Within ML-DD-RSH-CAM, a Li-on-Mg substitution in schafarzikite-type MgSb₂O₄ (remark: further charges may be stable) is found to have a transition level ε(0/1-) measured from the VBM of 1.10 eV. Within ML-r2SCAN with HSE06 band edges, Ge on S's site in Ag2CS3 (P212121) (remark: further charges may be stable) is found to have a transition level ε(0/1-) measured from the VBM of 1.32 eV.